Neural-network predictions for known or invented materials (not calculations).

Within ML-r²SCAN+rVV10 with HSE06 band edges, R-3m Y2C(0001) on P4/nmm AgLaOS(102) (remark: this method failed a lab check) is found to have a Schottky barrier to the conduction band of 0.08 eV.